ML-r2SCAN+rVV10 predicts that amorphous Hf83Mo17 oxynitride with 24% N (remark: a learned potential made the glass) has an E of 150 GPa. ML-r2SCAN+rVV10 predicts that Zn31.2Ge8.5Ga4.9O55.5 glass (remark: a learned potential made the glass) has an E of 87 GPa.